Values estimated by a neural network for known or invented materials

[ML-r²SCAN+rVV10 with HSE06 band edges] Fm-3m NaF(100) on I4/mmm Sm2O2Te(102), fit 2 (remark: 4f levels left out): valence offset (film less substrate) = -5.9 eV
[ML-r²SCAN+rVV10 with HSE06 band edges] ZnP₂ (001)/TiO₂ (100) [P4₂/mnm] interface, lattice match 3: valence offset (film less substrate) = 2.3 eV
[ML-r²SCAN+rVV10 with HSE06 band edges] Ca₄As₂O (001)/NdSF (001) interface (remark: 4f levels left out): valence offset (film less substrate) = 1.9 eV
[ML-r²SCAN+rVV10 with HSE06 band edges] NaCl (100)/RuSe₂ (100) interface: valence offset (film less substrate) = -2.6 eV
[ML-r²SCAN+rVV10 with HSE06 band edges] Fm-3m Ar(110) on R3m GeTe(11-20): valence offset (film less substrate) = -6.2 eV
[ML-r²SCAN+rVV10 with HSE06 band edges] Ge₂Sb₂Te₅ (0001)/RbH (100) interface: valence offset (film less substrate) = 0.3 eV
[ML-r²SCAN+rVV10 with HSE06 band edges] Fm-3m LiF(100) on R-3c Al2O3(0001): valence offset (film less substrate) = -2.5 eV
[ML-r²SCAN+rVV10 with HSE06 band edges] K₃P (101̄0)/ZnSe (110) interface: valence offset (film less substrate) = 2.0 eV
[ML-r²SCAN+rVV10 with HSE06 band edges] LaCuOSe (100)/Si (100) interface: valence offset (film less substrate) = -0.6 eV
[ML-r²SCAN+rVV10 with HSE06 band edges] Sr₃V₂O₈ (011̄2)/SiSe₂ (100) interface, lattice match 2: valence offset (film less substrate) = -1.0 eV
[ML-r²SCAN+rVV10 with HSE06 band edges] LiBr (110)/WO₃ (001) interface: valence offset (film less substrate) = 1.4 eV
[ML-r²SCAN+rVV10 with HSE06 band edges] RbLaS₂ (0001)/Si₂N₂O (100) interface, lattice match 3: valence offset (film less substrate) = 3.9 eV
[ML-r²SCAN+rVV10 with HSE06 band edges] AlN (112̄0)/cubic CdS (111)A interface: valence offset (film less substrate) = -0.7 eV
[ML-r²SCAN+rVV10 with HSE06 band edges] BaSb₂O₆ (112̄0)/MoO₃ (100) interface: valence offset (film less substrate) = 1.1 eV
[ML-r²SCAN+rVV10 with HSE06 band edges] rhombohedral Al₂O₃ (0001)/Na₂PtO₂ (010) interface, lattice match 2: valence offset (film less substrate) = -2.5 eV
[ML-r²SCAN+rVV10 with HSE06 band edges] rhombohedral LaAlO₃ (101̄4)/Mg₂NF (101) interface: valence offset (film less substrate) = -2.4 eV
[ML-r²SCAN+rVV10 with HSE06 band edges] Pm-3m Rb3AuO(100) on F-43m CuCl(110): valence offset (film less substrate) = 1.0 eV
[ML-r²SCAN+rVV10 with HSE06 band edges] YSF (0001)/ZnGeO₃ (0001) interface: valence offset (film less substrate) = 1.7 eV
[ML-r²SCAN+rVV10 with HSE06 band edges] LiC (101)/Ag₂SiO₃ (001) interface: valence offset (film less substrate) = -1.2 eV
[ML-r²SCAN+rVV10 with HSE06 band edges] NaH (100)/MgIn₂S₄ (100) interface: valence offset (film less substrate) = 1.2 eV
[ML-r²SCAN+rVV10 with HSE06 band edges] LaTaO₄ (001)/ZnAl₂O₄ (111) interface: valence offset (film less substrate) = 0.0 eV
[ML-r²SCAN+rVV10 with HSE06 band edges] hexagonal Si₃N₄ (112̄0)/WO₃ (001) interface: valence offset (film less substrate) = 0.9 eV
[ML-r²SCAN+rVV10 with HSE06 band edges] MnTe (101̄0)/KTbS₂ (0001) interface, lattice match 2 (remark: 4f levels left out): valence offset (film less substrate) = -0.8 eV
[ML-r²SCAN+rVV10 with HSE06 band edges] Pnma YAlO3(110) on P21/c La2Si2O7(011): valence offset (film less substrate) = -0.2 eV
[ML-r²SCAN+rVV10 with HSE06 band edges] MgO (100)/Ga₂Se₃ (010) interface: valence offset (film less substrate) = -1.9 eV
[ML-r²SCAN+rVV10 with HSE06 band edges] CdCN₂ (112̄0)/Zn₂SnO₄ (100) [spinel (110)] interface, lattice match 2: valence offset (film less substrate) = 1.0 eV
[ML-r²SCAN+rVV10 with HSE06 band edges] P21/m HfSe3(001) on F-43m BeS(110): valence offset (film less substrate) = 1.2 eV
[ML-r²SCAN+rVV10 with HSE06 band edges] F-43m AlP(111)B on Fm-3m Ar(111): valence offset (film less substrate) = 5.5 eV
[ML-r²SCAN+rVV10 with HSE06 band edges] SrHBr (001)/SnO (001) interface: valence offset (film less substrate) = -2.7 eV
[ML-r²SCAN+rVV10 with HSE06 band edges] GaP (110)/La₃TaO₇ (001) interface, lattice match 2: valence offset (film less substrate) = 2.5 eV
[ML-r²SCAN+rVV10 with HSE06 band edges] MgO₂H₂ (0001)/ScCl₃ (0001) interface: valence offset (film less substrate) = 3.1 eV
[ML-r²SCAN+rVV10 with HSE06 band edges] SmSI (0001)/LaGaO₃ (100) interface (remark: 4f levels left out): valence offset (film less substrate) = 0.7 eV